ML estimates for materials that may not exist (not simulated directly):

Within ML-r2SCAN+U, a neutral O vacancy (V_{O}) in SrNd₂CoO₅ in Immm, #71 (O-rich) is found to have a ΔEf of 5.30 eV.
the Pt(111)–rock salt-type NbN(001) interface was studied in ML-r2SCAN+rVV10 (remark: this method failed a lab check), where its work of interfacial separation per unit area equals 3.39 J/m^2.
the ScTa₆Ge(110) surface in Cmcm, #63 was studied in ML-r²SCAN, where its WF equals 3.83 eV.
Within ML-r²SCAN, a dilute Ba solute in Pd in Fm-3m is found to have a solution energy E_sol (elemental solute reference) of 0.56 eV.
Within ML-r2SCAN+rVV10 with HSE06 band edges, the LaVO₄(001) [P2₁/c]/GeTe(112̄0) [R3m] interface is found to have a barrier height for holes going from LaVO₄ to GeTe of -4.24 eV.
crystalline Ta3TiN4 on amorphous ZrO2 with 4.5 O/nm² between them was studied in ML-r²SCAN (remark: a learned potential made the glass), where its unrelaxed interfacial separation energy per unit area equals 4.87 J/m^2.
Cs₄Ba₃In₉Te₉Au₃ in Pnma, #62 was studied in ML-r2SCAN+rVV10, where its predicted Eg equals 0.53 eV.
Within ML-r²SCAN, MgScTi₄Zn₄Pt₂ in P2₁/m, #11 is found to have a bulk modulus B of 115 GPa.
The (001) surface of Ag3PdF6 in P21/c was studied in ML-r²SCAN, where its surface formation energy equals 0.39 J/m^2.
ZrRh in I4₁/a, #88 was studied in ML-r2SCAN, from the Fermi surface, where its average plasma frequency equals 2.90 eV.
Ba2Ti2Ge5Mo10Pt in P-3m1 was studied in ML-r²SCAN, where its free-carrier plasma frequency equals 2.94 eV.
amorphous Al0.8Si0.2Te0.36N0.83 on 4H-SiC was studied in ML-r2SCAN with hybrid band edges (remark: a learned potential made the glass; this method failed a lab check), where its conduction band offset (Al₀.₈Si₀.₂Te₀.₃₆N₀.₈₃ relative to 4H-SiC) equals 0.55 eV.
amorphous silicon tin indium zinc oxide (Sn/(Si+Sn+In+Zn) = 0.27, In/(Si+Sn+In+Zn) = 0.19, Zn/(Si+Sn+In+Zn) = 0.16) was studied in ML-r²SCAN (remark: a learned potential made the glass), where its static k value equals 10.0.
I4/mmm Pt2Si(100) on Fm-3m ZrO2(111) was studied in ML-r2SCAN+rVV10 (remark: this method failed a lab check), where its interface separation energy equals 1.06 J/m^2.
An isolated Mo impurity in tungsten (W) was studied in ML-r²SCAN, where its solution energy E_sol (elemental solute reference) equals -0.11 eV.
Within ML-r2SCAN+rVV10, a neutral Te vacancy (V_{Te}) in BaGa₂Te₄ in I422, #97 (Te-rich) is found to have a ΔEf of 2.12 eV.
Within ML-r²SCAN, the RhW₂(110) surface in Fd3̄m, #227 is found to have a surface formation energy of 3.23 J/m^2.
Within ML-r²SCAN, amorphous tantalum silicon aluminum scandium oxide (Si/(Ta+Si+Al+Sc) = 0.31, Al/(Ta+Si+Al+Sc) = 0.1, Sc/(Ta+Si+Al+Sc) = 0.06) (remark: a learned potential made the glass) is found to have a ΔE_form of -2.99 eV atom⁻¹.
Within ML-r²SCAN, the Ti₈MoSi₂(001) surface in C2/m, #12 is found to have a WF of 3.71 eV.
Within ML-r2SCAN with HSE06 band edges, the V₂AlC–β-Ga₂O₃(001) interface (remark: this method failed a lab check) is found to have an n-type barrier height of -0.01 eV.
Within ML-r2SCAN+rVV10 with HSE06 band edges, the MgBr₂(0001) [P3̄m1]/SrMg₂As₂(101̄1) [P3̄m1] interface is found to have a barrier height for holes going from MgBr₂ to SrMg₂As₂ of -4.38 eV.
Ta4Al3 in P6/mmm was studied in ML-r²SCAN, where its free-carrier plasma frequency equals 4.17 eV.
amorphous silicon strontium boron oxide (Si₀.₇₇Sr₀.₁₅B₀.₀₈O₁.₈₁) was studied in ML-r2SCAN+rVV10 (remark: a learned potential made the glass), where its mass density equals 2.60 g/cm³.
Within ML-r²SCAN, Zn3Al in C2 (remark: without LO-TO splitting) is found to have an ω_max(Γ) of 269 cm-1.
Within an ML model of a dielectric-dependent hybrid + SOC, a β-AlGaO₃/β-AlIn₀.₂₅Ga₀.₇₅O₃ heterostructure on a (010) β-AlGaO₃ substrate (remark: this method failed a lab check) is found to have a barrier height for holes going from β-AlGaO₃ to β-AlIn₀.₂₅Ga₀.₇₅O₃ of 0.05 eV.
SnW₄Se₈ in F4̄3m, #216 was studied in ML-r²SCAN, where its hole mass equals 3.9 m0.
Within ML-r²SCAN, VCRhSn in I4̄m2, #119 is found to have a free-carrier plasma frequency of 3.77 eV.
Within ML-HSE06, the Mn₃VHO₈(110) surface in P1, #1 (from the bulk band edges) is found to have a valence band maximum below the vacuum level of 7.30 eV.
The (101) surface of LaRhIrGe2 in P4/nmm was studied in ML-r²SCAN, where its WF equals 3.23 eV.
Within ML-r²SCAN, AgAl5Se8 in F-43m (at 300 K) is found to have a kL (no isotope scattering) of 2.27 W/m-K.
Within ML-r2SCAN+rVV10, amorphous barium lanthanum oxide (La/(Ba+La) = 0.43) (remark: a learned potential made the glass) is found to have a per-atom formation energy of -3.18 eV atom⁻¹.